Machine-learning estimates (not simulated directly)

At the ML-DFT-r2SCAN level, RbNaGa3CuTe6 (space group I-4) shows a bulk modulus of 27.9 GPa.
At the ML-DFT-r2SCAN level, V2SiO4 (space group Cmmm) shows a bulk modulus of 181 GPa.